ML estimates for known or invented materials.

crystal; method; unrelaxed work of separation W_sep [J m⁻²]
1L-MoTe2 on a ZrTe2 electrode; ML-r2SCAN+rVV10; 0.27
1L-WSi2N4 on a TaN (100) electrode; ML-r2SCAN+rVV10; 0.76
monolayer WSe2 on Au(100); ML-r2SCAN+rVV10; 0.70
1L-BiOI on a Tl (0001) electrode; ML-r2SCAN+rVV10; 0.36
1L-MoSSe (S side down) on a HfSiS electrode; ML-r2SCAN+rVV10; 0.30
monolayer WSSe (S side down) on Hf(0001); ML-r2SCAN+rVV10; 2.71
1L-WSe2 on a Mo (111) electrode; ML-r2SCAN+rVV10; 1.30
monolayer BiOBr on As(01-12); ML-r2SCAN+rVV10; 0.27
1L-SnO on a PtTe2 electrode; ML-r2SCAN+rVV10; 0.22
1L-GeSe on a WSi2 (110) electrode; ML-r2SCAN+rVV10; 1.59
1L-BiOI on a Td-WTe2 electrode; ML-r2SCAN+rVV10; 0.21
1L-BiOI on a TaSe2 electrode; ML-r2SCAN+rVV10; 0.24